These calculated values have been blurred a little, so none is exact

We ran approximate HSE06 on the Ca_Hf substitutional defect immediately neighbouring N substituting for O in monoclinic HfO2 (space group P21/c) (remark: the host may rearrange around Ca_Hf–N_O(+4); Ca_Hf–N_O(+4) may not be converged) and found that its +4/+3 charge-state transition energy above the VBM is 0.39 eV. When Ga in place of one Hf atom next to a Ga_Hf substitution in Hf0.5Zr0.5O2 in hafnia's polar orthorhombic form, with Hf and Zr in alternate (001) planes is calculated with approximate HSE06 (remark: the host may rearrange around Ga_Hf–Ga_Hf(0)), the location of ε(0/-2) above the valence band edge is 1.74 eV. We ran approximate HSE06 on substitutional Zr on the Si site and a vacancy left by a missing O atom side by side in α-quartz SiO2 and found that its binding energy (Fermi level at the conduction band's bottom) is 0.62 eV. When S on O's site next to Ti on Ga's site in β-Ga2O3 is calculated with approximate HSE06 (remark: S_O–Ti_Ga(+5) may not be converged; S_O(+4) may not be converged; the host may rearrange around S_O(+4)), the complex binding energy for total charge +5 is -1 eV.